Estimated by a model fitted to DFT

{"compound": "C2/m CuAl(11-2) on Pm-3m NdZn(110)", "method": "ML-estimated r2SCAN+rVV10", "work of separation [J/m²]": 2.53}